ML-r2SCAN+rVV10 gives LiTl (110) (Pm-3m)/K$_2$PtS$_2$ (011) (Immm) (remark: this method failed a lab check) an ideal work of separation (W$_{sep}$) of 0.50 J m⁻².